All results below come from a machine-learned surrogate that estimates what the named method would give; none is a calculation or measurement. Some random noise has been added.

If you need the relaxed work of separation for an interface holding 12.8 sulfur atoms per square nanometre between Tl (0001) and LiYF4 (112) (remark: this method failed a lab check: a work of adhesion's change between two substrates), estimated r2SCAN+rVV10 gives 0.4 J/m2.
We report the estimated r2SCAN work of separation for Tl (0001) on TiC (001) with an amount of nitrogen equivalent to 0.57 ML between them (remark: not checked against measurements) as 0.90 J/m2.
Note that the estimated r2SCAN relaxed interfacial work of separation for a layer of Pd (001) on a substrate of NbN (001) with 2.1 nitrogen atoms per square nanometre sandwiched between them (remark: not checked against measurements) is 2.0 J/m2.
Estimated r2SCAN+rVV10 predicts the interfacial work of separation for the Cu (111)/HfSiO4 (101) interface after the addition of 6.9e14 carbon atoms per square centimetre (remark: this method failed a lab check: a work of adhesion's change between two substrates) to be 0.7 J/m2.
Estimated r2SCAN relaxed work of separation for Ba (110) on MgSiN2 (100) with an amount of carbon equivalent to 0.50 ML between them (remark: not checked against measurements): 1.3 J/m2.
In the case of an overlayer of TiAl (101) on Ti2N (101) with 8.8e14 atoms/cm² of chromium at the buried interface (remark: this method has passed no lab check, and failed one on pairs that react), the impurity-modified work of separation from estimated r2SCAN+rVV10 is 4.3 J/m2.
